Machine-learning estimates, not calculations

At the ML-predicted HSE06 hybrid DFT level, a complex of substitutional Mg on the Zn site and substitutional As on the Zn site in wurtzite ZnO (P63mc, #186) shows a binding energy (positive if they attract) (As_Zn(+1) + Mg_Zn(0) → As_Zn–Mg_Zn(+1)) of 0.07 eV.
According to ML-predicted HSE06 hybrid DFT, a complex of Be in an interstitial position and substitutional Al on the Zn site in ZnGaInO4 (P2/m, #10) (ordered alloy) has a binding energy (positive if they attract) (between neutral defects) of -0.86 eV.
According to ML-HSE06 hybrid DFT, Ge on Ga's site next to I on N's site in wurtzite GaN (P63mc) (remark: shallow levels aren't counted) has a transition level above valence band (+3/+1) of 2.17 eV.
According to ML-predicted HSE06 hybrid DFT, a complex of Fe in an interstitial position and Cl in an interstitial position in alpha-Al2O3 (R-3c, #167) has a binding energy (positive if they attract) (Cl_i(-1) + Fe_i(+1) → Cl_i–Fe_i(0)) of 1.18 eV.
At the surrogate HSE06 hybrid DFT level, a complex of a N vacancy defect and substitutional La on the B site in hexagonal BN shows a binding energy (positive if they attract) (Fermi level at mid-gap) of 3.95 eV.
According to ML-predicted r2SCAN meta-GGA, migration of the Br interstitial in rutile SnO2 (P42/mnm, #136) (q=+3) has a migration barrier of 1.19 eV.
At the surrogate r2SCAN meta-GGA level, migration of the La interstitial in zinc-blende GaP (F-43m, #216) (q=+3) shows a migration barrier of 1.45 eV.
According to estimated HSE06 hybrid DFT, a complex of Ni in an interstitial position and N in an interstitial position in Si-I (remark: shallow levels aren't counted) has a transition level above valence band (0/-1) of 0.76 eV.
At the ML-predicted HSE06 hybrid DFT level, a complex of K in an interstitial position and F on a lattice site in diamond-cubic Ge shows a binding energy (positive if they attract) (F_Ge(-1) + K_i(+1) + e⁻ → F_Ge–K_i(-1)) of 1.31 eV.
At the estimated HSE06 hybrid DFT level, a complex of substitutional Ti on the In site and substitutional Ba on the In site in zinc-blende InP (F-43m, #216) shows a binding energy (positive if they attract) (Ba_In(-1) + Ti_In(+1) → Ba_In–Ti_In(0)) of 0.56 eV.
According to estimated HSE06 hybrid DFT, a complex of substitutional W on the Zr site and substitutional Ca on the Hf site in ZrHfO4 (Pc, #7) (ordered alloy) (remark: shallow levels aren't counted) has a transition level above valence band (-4/-5) of 5.32 eV.
At the ML-estimated r2SCAN meta-GGA level, migration of the Sc interstitial in polar orthorhombic HfO2 (Pca21, #29) (q=+3) shows a migration barrier of 2.34 eV.
At the ML-estimated r2SCAN meta-GGA level, migration of the Cr interstitial in rutile GeO2 (P42/mnm, #136) (q=+1) shows a migration barrier of 0.52 eV.
According to estimated HSE06 hybrid DFT, a complex of substitutional Ti on the Si site and substitutional Se on the Si site in 4H-SiC (P63mc, #186) has a binding energy (positive if they attract) (Se_Si(+2) + Ti_Si(0) → Se_Si–Ti_Si(+2)) of 0.11 eV.
At the ML-predicted HSE06 hybrid DFT level, migration of the Ta interstitial in zinc-blende GaAs (F-43m, #216) (q=+2) shows a migration barrier of 1.96 eV.
According to surrogate r2SCAN meta-GGA, migration of the As interstitial in zinc-blende ZnTe (F-43m, #216) (q=0) has a migration barrier of 0.36 eV.